Machine-learning estimates, not calculations

PtIn₂(111)/SrAg₅(0001) was studied in ML-estimated r²SCAN+rVV10, where its work of separation per unit area equals 1.6 J/m2.